Estimates, from a fitted model

# ML-estimated Poisson's ratio σ; ML-estimated Debye characteristic temperature [K]; ML-estimated highest phonon frequency [wavenumbers]
TiC0.52N0.48 (Fm-3m) = 0.19, 940, 646
Lu0.92Gd0.08 = 0.24, 180, 142
La2CaAl2O7 = 0.25, 570, 756
K0.95Tl0.05SmS2 = 0.24, 270, 253
B4Fe4Nb3Sc2Si2 = 0.21, 580, 630
Ti3Si0.7Sn0.3C2 = 0.20, 720, 681
CrFeRh = 0.29, 410, 273
Ir0.92Gd0.08S1.971 = 0.30, 310, 446
Mo3Ge0.7Si0.3 = 0.28, 500, 327
Hf2N2O = 0.31, 400, 753
AlGaSeO6 (P4_2nm) = 0.26, 660, 913
Zr0.8Nb0.2N0.91 = 0.26, 560, 565
V3AlN2 (P63/mmc) = 0.24, 640, 611
hafnium dinitride = 0.23, 560, 873
CrGeO4 = 0.27, 690, 820
Tb3Zn6Fe = 0.27, 280, 213
LaAl0.68Ni4.32 = 0.31, 360, 321
AlCrNi = 0.27, 490, 343
Ag2Se0.96S0.04 = 0.41, 150, 223
TiB1.7Mg0.3 = 0.14, 960, 815
NdHo2NbO7 = 0.27, 430, 847
Ti2AlC0.19N0.81 = 0.20, 720, 626
Na0.04CoAg0.96O2.058 = 0.35, 370, 657
Se2N2O = 0.28, 180, 1382